- Hf6IrSi (2 1 0) surface [Pm-3, no. 200]: ML-DFT-PBEsol surface energy 2.00 J m-2
- BeB2Se4 [I-4, no. 82]: ML-r²SCAN+rVV10 formation energy from the elements -0.38 eV atom⁻¹